According to ML-r2SCAN+rVV10 with HSE06 band edges, P-421c Pd4Se(001) on Fm-3m SrO(100) (remark: this method failed a lab check) has a φBn of 2.4 eV.
At the ML-r2SCAN+rVV10 with HSE06 band edges level, P42/mnm MoO2(101) on P-3m1 MgBr2(0001) (remark: this method failed a lab check) shows a φBn of 0.9 eV.